crystal & space group & theory & result \\
\hline
intermetallic Ba6RuSn2 & #225 & ML-r2SCAN+rVV10 & shear modulus G 12.8 GPa \\
intermetallic Sr3SnAg2 & #65 & ML-r2SCAN & plasma frequency ωp 3.46 eV \\